## Al2ZrO5 (aluminum zirconium oxide) (Pmmn)
ML-r2SCAN+U results
stiffness coefficient c13: 112 GPa

## Ca2SrAg3 intermetallic (P4/mmm)
ML-r2SCAN meta-GGA results
stiffness coefficient c13: 27 GPa

## AsO2H5Cl6 (C2/c)
ML-r2SCAN+rVV10 results
stiffness coefficient c13: 9 GPa

## Y6CuSe2S3 (C2/m)
ML-r2SCAN meta-GGA results
stiffness coefficient c13: 55 GPa

## CaNbWO6 (calcium niobium tungsten oxide) (P42nm)
ML-r2SCAN+U results
stiffness coefficient c13: 125 GPa

## BaAu2GaZn intermetallic (P4/nmm)
ML-r2SCAN meta-GGA results
stiffness coefficient c13: 60 GPa

## AgAlTi2O6 (silver aluminum titanium oxide) (C2/m)
ML-r2SCAN meta-GGA results
stiffness coefficient c13: 50 GPa

## H2MoO2F4 (P21/c)
ML-r2SCAN meta-GGA results
stiffness coefficient c13: 11 GPa

## Y2SiO4Se (Pbcm)
ML-r2SCAN meta-GGA results
stiffness coefficient c13: 73 GPa

## LaSnAg intermetallic (C2/m)
ML-r2SCAN meta-GGA results
stiffness coefficient c13: 42 GPa

## Ti3Ni4Sn2Sb2 (titanium nickel tin antimonide) (P21/m)
ML-r2SCAN meta-GGA results
stiffness coefficient c13: 84 GPa

## SrSc2Fe2O7 (P42/mnm)
ML-r2SCAN+U results
stiffness coefficient c13: 114 GPa

## La6As3Nb2Se (C2/m)
ML-r2SCAN+rVV10 results
stiffness coefficient c13: 47 GPa

## BiRhSbAu6 (P-31c)
ML-r2SCAN meta-GGA results
stiffness coefficient c13: 101 GPa

## ordered BaSn2In0.5Ga1.5 (P-4m2)
ML-r2SCAN meta-GGA results
stiffness coefficient c13: 28 GPa

## BaZrSnIn intermetallic (R3m)
ML-r2SCAN meta-GGA results
stiffness coefficient c13: 25 GPa

## BaScPb intermetallic (P4/nmm)
ML-r2SCAN meta-GGA results
stiffness coefficient c13: 21 GPa

## Sc6WSi2 (P-62m)
ML-r2SCAN meta-GGA results
stiffness coefficient c13: 64 GPa

## Mg6OS5 (C2/m)
ML-r2SCAN meta-GGA results
stiffness coefficient c13: 43 GPa

## SnMn2GaC2 (P63/mmc)
ML-r2SCAN meta-GGA results
stiffness coefficient c13: 73 GPa

## Ca5Cr5O14 (calcium chromium oxide) (C2/m)
ML-r2SCAN+U results
stiffness coefficient c13: 101 GPa

## Zr3Pd (P4/mmm)
ML-r2SCAN meta-GGA results
stiffness coefficient c13: 96 GPa

## SrO3 (strontium oxide) (Aea2)
ML-r2SCAN meta-GGA results
stiffness coefficient c13: 45 GPa

## YP5O14 (P1)
ML-r2SCAN meta-GGA results
stiffness coefficient c13: 28 GPa